Surrogate-model predictions

Q: What does ML-estimated r2SCAN+rVV10 give for tungsten(110) (Im-3m) deposited on cubic YPt2(111)?
A: The work of separation is 4.56 J/m^2.

Task: estimate the ML-estimated r2SCAN+rVV10 result for cubic Co2MnSn(111) deposited on cubic silver(100).
Answer: work of separation 2.66 J/m^2

Task: estimate the ML-estimated r2SCAN+rVV10 result for P63/mmc Ti(0001) on Immm K2PtS2(001) (remark: this method failed a lab check: work of separation).
Answer: work of separation 0.39 J/m^2

Q: What does ML-estimated r2SCAN+rVV10 give for orthorhombic hafnium monosilicide (001) deposited on cubic tantalum(110)?
A: The work of separation is 3.78 J/m^2.

Q: What does ML-estimated r2SCAN+rVV10 give for hexagonal titanium diboride (0001) deposited on cubic rubidium sulfide (111) (remark: this method failed a lab check: work of separation)?
A: The work of separation is 0.54 J/m^2.

Q: What does ML-estimated r2SCAN+rVV10 give for P63/mmc Dy(10-10) on Fd-3m LaRu2(111)?
A: The work of separation is 2.74 J/m^2.

Q: What does ML-estimated r2SCAN+rVV10 give for trigonal V6C5(0001) deposited on cubic zinc telluride (111)A (remark: this method failed a lab check: work of separation)?
A: The work of separation is 1.49 J/m^2.

Task: estimate the ML-estimated r2SCAN+rVV10 result for cubic thorium monotelluride (110) deposited on monoclinic CuAl(11-2).
Answer: work of separation 1.82 J/m^2

Q: What does ML-estimated r2SCAN+rVV10 give for rhombohedral nickel(II) sulfide (02-21) deposited on trigonal calcium magnesium nitride (0001) (remark: this method failed a lab check: work of separation)?
A: The work of separation is 1.07 J/m^2.

Q: What does ML-estimated r2SCAN+rVV10 give for tetragonal tin(100) deposited on hexagonal Hf3Al3C5(0001)?
A: The work of separation is 2.2 J/m^2.

Q: What does ML-estimated r2SCAN+rVV10 give for tetragonal pentaniobium trisilicide (110) deposited on cubic cobalt(110)?
A: The work of separation is 4.34 J/m^2.

Task: estimate the ML-estimated r2SCAN+rVV10 result for hexagonal PtSn(10-10) deposited on rhombohedral RbHoSe2(10-11) (remark: this method failed a lab check: work of separation).
Answer: work of separation 0.67 J/m^2

Task: estimate the ML-estimated r2SCAN+rVV10 result for orthorhombic yttrium scandate (001) deposited on orthorhombic strontium zirconate (001).
Answer: work of separation 3.26 J/m^2

Task: estimate the ML-estimated r2SCAN+rVV10 result for Fm-3m PtIn2(110) on P21/m Pt6Si5(001).
Answer: work of separation 2.44 J/m^2

Q: What does ML-estimated r2SCAN+rVV10 give for tetragonal silver indium telluride (110) deposited on rhombohedral strontium nitride bromide (10-11)?
A: The work of separation is 0.79 J/m^2.

Q: What does ML-estimated r2SCAN+rVV10 give for orthorhombic dimolybdenum carbide (111) deposited on rhombohedral Mo3Te4(01-12)?
A: The work of separation is 1.77 J/m^2.

Q: What does ML-estimated r2SCAN+rVV10 give for cubic TiRu(111) deposited on hexagonal NdGa2(0001)?
A: The work of separation is 4.33 J/m^2.

Q: What does ML-estimated r2SCAN+rVV10 give for monoclinic Pt3Si(11-1) deposited on tetragonal PaAs2(001)?
A: The work of separation is 2.38 J/m^2.

Task: estimate the ML-estimated r2SCAN+rVV10 result for tetragonal pentaniobium trisilicide (100) deposited on cubic V3Sn(100).
Answer: work of separation 4.06 J/m^2

Q: What does ML-estimated r2SCAN+rVV10 give for cubic gallium arsenide (110) deposited on cubic potassium zinc fluoride (100)?
A: The work of separation is 0.59 J/m^2.

Task: estimate the ML-estimated r2SCAN+rVV10 result for P-3m1 La2O2S(01-11) on I-42d MgSiAs2(110).
Answer: work of separation 0.76 J/m^2

Task: estimate the ML-estimated r2SCAN+rVV10 result for tetragonal Ba2ZnN2(110) deposited on hexagonal InGaO3(0001).
Answer: work of separation 1.74 J/m^2

Q: What does ML-estimated r2SCAN+rVV10 give for tetragonal NbIr(101) deposited on cubic Pd16S7(110)?
A: The work of separation is 3.55 J/m^2.

Q: What does ML-estimated r2SCAN+rVV10 give for hexagonal magnesium diboride (10-11) deposited on cubic cuprous oxide (110) (remark: this method failed a lab check: work of separation)?
A: The work of separation is 1.93 J/m^2.